Calculated results with some random noise added

{"compound": "monoclinic HfO2", "space_group": "P2_1/c, monoclinic", "system": "Ba–Y defect pair (Ba_Hf–Y_Hf)", "method": "approximate HSE06 hybrid DFT", "remark": "Ba_Hf–Y_Hf(-1) has rearranged away from the named sites; the host may rearrange around Ba_Hf–Y_Hf(-1)", "ε(3-/-) − E_v [eV]": 1.97}
{"compound": "wurtzite AlN", "system": "B–C defect pair (B_Al–C_N)", "method": "approximate HSE06 hybrid DFT", "remark": "B_Al–C_N(+5) has rearranged away from the named sites; B_Al–C_N(+5) may not be converged; B_Al–C_N(+3) has rearranged away from the named sites", "ε(3+/5+) − E_v [eV]": 0.63}